Estimates, from a fitted model

Columns: ML-estimated Debye temperature [K]; ML-estimated linear thermal expansion coefficient [ppm/K]; ML-estimated bulk modulus [gigapascals]
TbVMg 250 12 55
TbMn4As12 351 13 90
K2TlAs3WS8 187 24 20
AlGeTe3 185 14 34
LaNi2O2C 384 11 140
Zn0.89Mg0.11Se 270 7.9 63
YNi6Ge4 386 13 150
ReBPbO4 269 12 56
ErVFe11 394 11 150
SiMo2 540 7.5 250
Zn0.8Ca0.2FeF4 406 13 90
NdMnSn3 216 16 63
BaPrCo2As3 282 13 72
Sr12Ba23Sn9 136 23 17
Cu5Te3 215 15 70
K4V2S11 220 30 19
Ca0.17Sr0.83TiGeO5 (P21/c) 453 9 100
Al1.01Co0.495Ni0.4455Si0.0495 (Pm-3m) 559 12 170
Cd0.54Fe0.46S 244 7.2 62
Na2CrCl5 239 30 19
BaP2Pd2 263 15 66
YAsAu (F-43m) 244 13 100
In2IrH6 240 22 42
Ta0.92Zr0.08 (Im-3m) 255 6.8 190
Pr2Al5Pt3 286 11 120
Mn3SiRh 470 12 130
Sm2Hf2O7 459 8 180
Eu3YO6 372 8 130
Ti3Pt0.2Au0.8 340 11 150
Yb3Te4 167 15 48
Sr2YWO6 433 9 140
Sc3Si2 (Pnma) 513 12 90